- amorphous Nb73La27 oxide: ML-r2SCAN meta-GGA (remark: a learned potential made the glass) static dielectric constant 22.9